Surrogate-model predictions

According to ML-estimated r2SCAN+rVV10, Ta2C(0001) (P-3m1) on top of MgB2(10-11) (P6/mmm) has a W_sep of 4.29 J m⁻². According to ML-estimated r2SCAN+rVV10, Li2PdO2(011) (Immm) on top of ScAlN2(100) (Pmc21) [wurtzite (11-20)] has a W_sep of 1.26 J m⁻². At the ML-estimated r2SCAN+rVV10 level, Rh(111) on Li-ended LiAlO2(101) (γ-LiAlO2 structure) (remark: this method failed a lab check: a work of adhesion's change between two substrates) shows a W_sep of 0.8 J m⁻². According to ML-estimated r2SCAN+rVV10, F-43m GaSb(111)A on P63/mmc SrCuAs(11-20) has a W_sep of 1.09 J m⁻². According to ML-estimated r2SCAN+rVV10, PtTe(0001) (R-3m) on top of ZnSiO3(110) (C2/c) (remark: this method failed a lab check: work of separation) has a W_sep of 0.38 J m⁻². At the ML-estimated r2SCAN+rVV10 level, P-6m2 NbN(10-10) on R-3m KLuS2(10-11) (remark: this method failed a lab check: work of separation) shows a W_sep of 0.41 J m⁻². At the ML-estimated r2SCAN+rVV10 level, FeNi3(100) (Pm-3m) on top of BaSrTi2O6(110) (I4mm) [perovskite (100)] (remark: this method failed a lab check: work of separation) shows a W_sep of 2.36 J m⁻². According to ML-estimated r2SCAN+rVV10, Pd(100) (Fm-3m) on top of LaP(100) (Fm-3m) (remark: this method failed a lab check: work of separation) has a W_sep of 2.87 J m⁻². At the ML-estimated r2SCAN+rVV10 level, TiGe2(010) (Fddd) on top of CuAlTe2(001) (I-42d) (remark: this method failed a lab check: work of separation) shows a W_sep of 1 J m⁻². According to ML-estimated r2SCAN+rVV10, Fm-3m Ag(110) on I41/amd ThCl4(100) (remark: this method failed a lab check: work of separation) has a W_sep of 0.27 J m⁻². According to ML-estimated r2SCAN+rVV10, ErSb(100) (Fm-3m) on top of MoO3(100) (Pnma) (remark: this method failed a lab check: work of separation) has a W_sep of 1.1 J m⁻². According to ML-estimated r2SCAN+rVV10, PtAl(110) (P213) on top of Nb4O5(100) (P42/nmc) has a W_sep of 4.12 J m⁻². According to ML-estimated r2SCAN+rVV10, Co2FeAl(110) (Fm-3m) on top of NiB(010) (Cmcm) has a W_sep of 3.78 J m⁻². At the ML-estimated r2SCAN+rVV10 level, Ru(0001) on Sc-ended ScB2(11−21) (aluminium diboride structure) (remark: this method has passed no lab check, and failed one on pairs that react) shows a W_sep of 3.22 J m⁻². According to ML-estimated r2SCAN+rVV10, NbN(10-11) (P-6m2) on top of BaZnOS(001) (Cmcm) (remark: this method failed a lab check: work of separation) has a W_sep of 1.32 J m⁻². According to ML-estimated r2SCAN+rVV10, NdPdBi(110) (F-43m) on top of SiO2(10-11) (P3221) has a W_sep of 2.19 J m⁻². At the ML-estimated r2SCAN+rVV10 level, TiGa3(112) (I4/mmm) on top of Ag2O3(010) (Fdd2) (remark: this method failed a lab check: work of separation) shows a W_sep of 6.64 J m⁻². According to ML-estimated r2SCAN+rVV10, NaYS2(10-14) (R-3m) on top of SnO(001) (P4/nmm) has a W_sep of 0.49 J m⁻². According to ML-estimated r2SCAN+rVV10, F-43m NiMnSb(100) on Fm-3m Fe3Al(110) has a W_sep of 3.25 J m⁻². At the ML-estimated r2SCAN+rVV10 level, CuCrO2(1-102) (R-3m) on top of ZnIn2Se4(100) (I-4) shows a W_sep of 0.48 J m⁻². According to ML-estimated r2SCAN+rVV10, NbN(100) (Fm-3m) on top of Y2C(0001) (R-3m) has a W_sep of 2.37 J m⁻². According to ML-estimated r2SCAN+rVV10, Zn(0001) deposited on ThO2(110) (fluorite type) (remark: this method failed a lab check: a work of adhesion's change between two substrates) has a W_sep of 0.83 J m⁻². According to ML-estimated r2SCAN+rVV10, P21/c La2Si2O7(001) on P42/mnm TiO2(101) has a W_sep of 1.75 J m⁻². According to ML-estimated r2SCAN+rVV10, WP2(010) (Cmc21) on top of MnGa(001) (P4/mmm) has a W_sep of 3.27 J m⁻².